FeTi2Si2 (space group No. 12)
functional: ML-r2SCAN meta-GGA
elastic constant (C66): 120 GPa

CoMnF6 (space group No. 2)
functional: ML-r2SCAN meta-GGA
vibrational free energy (600 K): -67 meV/atom

NbCoO4 (space group No. 15)
functional: ML-r²SCAN shifted to the HSE06 gap
refractive index at 589 nm: 2.5

NaK2Cs3AsP (space group No. 25)
functional: ML-r2SCAN meta-GGA
electron mass (along c): 0.23 m_e